Estimates for ideal, clean interfaces

| crystal | functional | remark | W_sep [J m-2] |
|---|---|---|---|
| Fm-3m Pd(111) on Fm-3m PtIn2(111) | estimated r²SCAN+rVV10 | - | 2.72 |
| P-3m1 Sm2O2S(0001) on Amm2 BaTiO3(100) | estimated r²SCAN+rVV10 | - | 1.59 |
| Pnma PtSi(101) on P63/mcm Zr5Si3(0001) | estimated r²SCAN+rVV10 | - | 3.59 |
| P63/mmc K3As(0001) on Pnna SnWO4(010) | estimated r²SCAN+rVV10 | - | 1.24 |
| Pm-3m VIr3(111) on Pbcn W2C(010) | estimated r²SCAN+rVV10 | - | 5.53 |
| P-6m2 TaN(10-10) on P213 RuSi(100) | estimated r²SCAN+rVV10 | this method failed a lab check: work of separation | 2.6 |
| Fd-3m Ti2C(110) on Pm-3n Mo3Ga(110) | estimated r²SCAN+rVV10 | - | 4.26 |
| Y(0001) on SiO2(101) (α-cristobalite structure) | estimated r²SCAN+rVV10 | this method failed a lab check: a work of adhesion's change between two substrates | 0.92 |